Surrogate-model predictions

Within surrogate HSE06, an extra As atom between lattice sites in the first coordination shell of W at a site normally held by Ga in CuAu-I ordered InGaAs2 [P-4m2] (an ordered alloy) is found to have a binding energy (Fermi level at the conduction band's bottom) of 0.63 eV. A single Ti atom replacing Zr paired with the Te_O substitutional defect at nearest-neighbour distance in Hf0.5Zr0.5O2 in hafnia's polar orthorhombic form, with Hf and Zr in alternate (001) planes was studied in estimated HSE06, where its binding energy with pair and constituents neutral equals 0.9 eV. Mn occupying one Al site as a nearest neighbour of one Ca atom in place of a host Al atom in rhombohedral LaAlO3 [R-3c] was studied in ML-estimated HSE06, where its complex binding energy, Ca_Al(-1) + Mn_Al(0) → Ca_Al–Mn_Al(-1) equals 0.19 eV. F on O's site next to interstitial N in theta-Al2O3 [C2/m] was studied in ML-HSE06, where its Fermi-level-dependent binding energy at the valence band's top equals -1.2 eV. Within surrogate HSE06, Sc on Si's site next to interstitial H in beta-Si3N4 is found to have a defect-pair binding energy for Sc_Si(-1) + H_i(-1) → Sc_Si–H_i(-2) of -0.18 eV. A pair made of the Cr interstitial and the vanadium interstitial in zinc-blende GeSi [F-43m] (ordered arrangement of the alloy atoms) was studied in ML-estimated HSE06, where its pair binding energy (positive means attraction) for Cr_{i}⁰ + vanadium_{i}⁰ ⇌ (Cr_{i}–vanadium_{i})⁰ equals 0.97 eV. Within ML-HSE06, the K interstitial and Ta on the Zn sublattice side by side in wurtzite ZnO is found to have a binding energy associated with Ta_Zn(+3) + K_i(+1) → Ta_Zn–K_i(+4) of -1.3 eV. The nearest-neighbour configuration of the Al_Si substitutional defect and the Li_i defect in alpha-quartz SiO2 [P3221] was studied in surrogate HSE06, where its charge-conserving binding energy for Al_Si(-1) + Li_i(+1) → Al_Si–Li_i(0) equals 1.28 eV. Within ML-predicted HSE06, Sb substituting for Si beside Mo replacing a Si atom in orthorhombic Si2N2O is found to have a charge-neutral pair binding energy of 0.82 eV. Within ML-estimated HSE06, Mg on Si's site next to Na on Si's site in hafnon, HfSiO4 is found to have a binding energy, neutral complex from neutral partners of 1.92 eV. N on O's site next to a vacancy of O in ceria (CeO2) was studied in ML-estimated HSE06, where its charge-conserving binding energy for N_O(-1) + v_O(+1) → N_O–v_O(0) equals 0.41 eV. A nearest-neighbor pair of palladium on the carbon site and boron in place of one silicon atom in 4H-SiC was studied in ML-HSE06, where its E_B (neutral) equals 3.1 eV. Within ML-predicted HSE06, Ta replacing a Ti atom beside an As_O substitution in anatase TiO2 is found to have a complex binding energy, As_O(-1) + Ta_Ti(+1) → As_O–Ta_Ti(0) of 0.07 eV. A single Ba atom replacing Mg and a single Na atom replacing Mg side by side in rock-salt MgO was studied in ML-HSE06, where its binding energy (positive if they attract) (Fermi level at the valence band's top) equals 0.58 eV. Within surrogate HSE06, Mo on W's site next to Zn on W's site in tungstenite (WS2) [P63/mmc] is found to have a binding energy (positive if they attract) (Fermi level at the conduction band's bottom) of -0.14 eV. Within ML-HSE06, an extra K atom between lattice sites and Sn on the Al sublattice side by side in wurtzite AlN [P63mc] is found to have a pair binding energy for a Fermi level at the valence band's top of -0.49 eV.